Estimated by a model fitted to DFT

## P-3m1 Mg3Nb6O11(01-12) on P3m1 CuScS2(11-20)
ML-r2SCAN+rVV10 results
work of separation W_sep: 1.56 J/m^2

## Ce(111) bonded to S-terminated Ti2SC(0001) (211 MAX type)
ML-r2SCAN+rVV10 results
remark: this method has passed no lab check, and failed one on pairs that react
work of separation W_sep: 2.89 J/m^2

## Cu3Sn(100)/Mg(10-10) junction
ML-r2SCAN+rVV10 results
work of separation W_sep: 1.68 J/m^2

## ZnTe(110)/LaGaO3(100) junction
ML-r2SCAN+rVV10 results
work of separation W_sep: 0.69 J/m^2

## Ru2B3(10-11)/TlBr(110) junction
ML-r2SCAN+rVV10 results
remark: this method failed a lab check: work of separation
work of separation W_sep: 0.82 J/m^2

## Rh(001) on Mo-ended SrMoO3(001) (cubic perovskite structure)
ML-r2SCAN+rVV10 results
remark: this method has passed no lab check, and failed one on pairs that react
work of separation W_sep: 3.01 J/m^2

## Hf(0001)/Sr2Ta2O7(010) junction
ML-r2SCAN+rVV10 results
remark: this method failed a lab check: work of separation
work of separation W_sep: 1.9 J/m^2

## I41/amd Mo2N(101) on Pnma Ca2Sn(100)
ML-r2SCAN+rVV10 results
remark: this method failed a lab check: work of separation
work of separation W_sep: 2.18 J/m^2

## Nb3Te4(10-10)/Au(110) junction
ML-r2SCAN+rVV10 results
work of separation W_sep: 1.49 J/m^2

## Na(110)/BaI2(100) junction
ML-r2SCAN+rVV10 results
remark: this method failed a lab check: work of separation
work of separation W_sep: 0.26 J/m^2

## ZrMo2O8(001)/NaTmS2(10-14) junction
ML-r2SCAN+rVV10 results
work of separation W_sep: 0.69 J/m^2

## P63/mmc SrAgP(10-10) on Cmcm TlI(111)
ML-r2SCAN+rVV10 results
work of separation W_sep: 0.73 J/m^2